The following values are all machine-learning estimates of the named functional's results, rather than calculations or measurements. Some random noise has been added.

The predicted binding energy (positive if they attract) (between neutral defects) for Sb on Ga's site next to interstitial B in β-Ga2O3 (C2/m), using ML-predicted HSE06 hybrid DFT, is -0.3 eV.
If ML-predicted HSE06 hybrid DFT is used for Br on O's site next to Co on Sc's site in cubic Sc2O3 (Ia-3), the resulting E_b (positive if bound) for neutral defects is 1.7 eV.
ML-predicted HSE06 hybrid DFT binding energy (neutral pair relative to its separate neutral parts, positive if bound) for the fluorine adatom adjacent to the zirconium adatom in 1L WS2: 5.5 eV.
At the ML-predicted HSE06 hybrid DFT level, the binding energy (positive if bound) for neutral pair from neutral constituents for a vacancy of Ga next to interstitial Hf in zinc-blende GaP (F-43m) is about 5.7 eV.
In ML-predicted HSE06 hybrid DFT, the binding energy (positive if they attract) (between neutral defects) associated with Ag on Mg's site next to Te on O's site in MgO (Fm-3m) is 0.90 eV.
